Output of a DFT surrogate for possibly hypothetical materials (not first-principles results)

Formula, Space group, System, Method, Remark, Result
PtRhZnSi₂, "I4̄m2, no. 119", -, ML-DFT-r2SCAN, -, shear modulus 49 GPa
platinum disulfide monolayer contacted by 1T-TaS₂, -, -, ML-r2SCAN+rVV10, -, unrelaxed work of separation W_sep 0.28 J m⁻²
LuGaO3, P63cm, -, ML-PBE0, -, ε_s 12.0
In₀.₅Al₀.₄₃₇₅Ga₀.₀₆₂₅As/InₓGa₁₋ₓP (x = 0.8125) heterojunction on a (001) In₀.₃₇₅Al₀.₆₂₅As substrate, -, -, ML-HSE06 + spin-orbit coupling, this method failed a lab check, conduction band step from In₀.₅Al₀.₄₃₇₅Ga₀.₀₆₂₅As to In₀.₈₁₂₅Ga₀.₁₈₇₅P -0.10 eV
HfAg₂Ge₇Bi₁₄Te₃₁, "R3̄m, no. 166", -, ML-GW (G0W0 from r2SCAN), -, estimated VBM–CBM gap 0.72 eV
tin selenide monolayer contacted by titanium nitride (100), -, -, ML-r2SCAN+rVV10, -, unrelaxed work of separation W_sep 0.79 J m⁻²
a-Ge₀.₄₁Sb₀.₃₃Te₀.₂₆, -, -, ML-r2SCAN+rVV10, a learned potential made the glass, formation energy per atom (E_form) 0.12 eV atom⁻¹
TbCo2Sn3, I-4m2, (100) surface, ML-DFT-r2SCAN, -, r²SCAN ΔE_ads(H) -0.72 eV